Estimated by a model fitted to DFT

estimated r2SCAN+rVV10 predicts that Fd-3m Bi2Ru2O7(111) on Fm-3m NiSi2(111) has a work of separation of 3.17 J/m². estimated r2SCAN+rVV10 gives the MgAg(110) (Pm-3m)/SnO2(110) (P4_2/mnm) interface (remark: this method failed a lab check: work of separation) a work of separation of 1.96 J/m². estimated r2SCAN+rVV10 predicts that the Pd4S(100) (P-42_1c)/Rb2Se(110) (Fm-3m) interface (remark: this method failed a lab check: work of separation) has a work of separation of 1.07 J/m². estimated r2SCAN+rVV10 gives the YP(100) (Fm-3m)/La2O2S(01-11) (P-3m1) interface (remark: this method failed a lab check: work of separation) a work of separation of 1.19 J/m². estimated r2SCAN+rVV10 gives the NiAl(110) (Pm-3m)/BaSiF6(11-20) (R-3m) interface (remark: this method failed a lab check: work of separation) a work of separation of 0.32 J/m². estimated r2SCAN+rVV10 gives the Al(110) (Fm-3m)/Ga2O3(100) (C2/m) interface (remark: this method failed a lab check: work of separation) a work of separation of 1 J/m². estimated r2SCAN+rVV10 predicts that the MoO2(100) (P2_1/c)/AlGaN2(100) (Pmc2_1) [wurtzite (11-20)] interface (remark: this method failed a lab check: work of separation) has a work of separation of 3.17 J/m². estimated r2SCAN+rVV10 gives the Nb5N6(10-10) (P6_3/mcm)/InPO4(011) (Cmcm) interface (remark: this method failed a lab check: work of separation) a work of separation of 2.37 J/m². estimated r2SCAN+rVV10 predicts that the ThN(100) (Fm-3m)/Ti9Se2(100) (Pbam) interface has a work of separation of 2.56 J/m². estimated r2SCAN+rVV10 gives P4/nmm BiOCl(001) on Fm-3m KF(100) a work of separation of 0.21 J/m². estimated r2SCAN+rVV10 gives the MnPd(110) (P4/mmm)/Pd(111) (Fm-3m) interface a work of separation of 3.86 J/m². estimated r2SCAN+rVV10 gives the Ni3Si(111) (Pm-3m)/CoSi(110) (P2_13) interface a work of separation of 3.67 J/m². estimated r2SCAN+rVV10 predicts that the TaC(100) (Fm-3m)/CdS(11-20) (P6_3mc) interface (remark: this method failed a lab check: work of separation) has a work of separation of 0.93 J/m². estimated r2SCAN+rVV10 predicts that R-3m PdCoO2(0001) on I-42d ZnSnSb2(110) (remark: this method failed a lab check: work of separation) has a work of separation of 3.01 J/m². estimated r2SCAN+rVV10 gives Fd-3m TiW(100) [bcc (100)] on Cmcm CaTi2O4(001) a work of separation of 2.64 J/m². estimated r2SCAN+rVV10 gives the ZrMo2(110) (Fd-3m)/Ir3Ge7(110) (Im-3m) interface a work of separation of 4 J/m². estimated r2SCAN+rVV10 gives RuO2(100) (rutile type) covered by AgMg(110) (remark: this method has passed no lab check, and failed one on pairs that react) a work of separation of 2.55 J/m². estimated r2SCAN+rVV10 gives the Ni3P(100) (I-4)/MoTe2(001) (P2_1/m) interface a work of separation of 1.24 J/m². estimated r2SCAN+rVV10 gives the CuAl(001) (C2/m)/LaS(100) (Fm-3m) interface a work of separation of 1.67 J/m². estimated r2SCAN+rVV10 gives TiSi(001) (FeB type) covered by Ce(001) (remark: this method has passed no lab check, and failed one on pairs that react) a work of separation of 2.71 J/m². estimated r2SCAN+rVV10 predicts that the NbAu2(10-11) (P6/mmm)/RuSi(110) (P2_13) interface (remark: this method failed a lab check: work of separation) has a work of separation of 3.42 J/m². estimated r2SCAN+rVV10 predicts that the HfO2(001) (P4_2/nmc)/GaSb(110) (F-43m) interface has a work of separation of 0.51 J/m². estimated r2SCAN+rVV10 gives the Cu3Al(001) (Pmmn)/Co2B(110) (I4/mcm) interface a work of separation of 3.84 J/m². estimated r2SCAN+rVV10 predicts that the TiAl(001) (P4/mmm)/NiSi2(110) (Fm-3m) interface has a work of separation of 4.07 J/m². estimated r2SCAN+rVV10 predicts that the Fe2B(211) (I4/mcm)/Co2B(211) (I4/mcm) interface has a work of separation of 5.17 J/m². estimated r2SCAN+rVV10 gives the Ho(0001) (P6_3/mmc)/Pm(0001) (P6_3/mmc) interface a work of separation of 2.25 J/m². estimated r2SCAN+rVV10 predicts that the TaN(100) (Fm-3m)/Na(110) (Im-3m) interface has a work of separation of 0.65 J/m². estimated r2SCAN+rVV10 predicts that P63/mcm Nb5N6(10-10) on P6/mmm ThIr5(10-10) has a work of separation of 3.63 J/m². estimated r2SCAN+rVV10 gives the Dy2O2Te(101) (I4/mmm)/MgTe(10-10) (P6_3mc) interface a work of separation of 0.65 J/m². estimated r2SCAN+rVV10 predicts that the Sc2O2S(0001) (P6_3/mmc)/SrF2(111) (Fm-3m) interface has a work of separation of 0.5 J/m². estimated r2SCAN+rVV10 gives the PdSi(011) (Pnma)/BaSiO3(001) (P2_12_12_1) interface (remark: this method failed a lab check: work of separation) a work of separation of 1.26 J/m². estimated r2SCAN+rVV10 predicts that the FeNi3(110) (Pm-3m)/Ti4O5(101) (I4/m) interface has a work of separation of 4.12 J/m².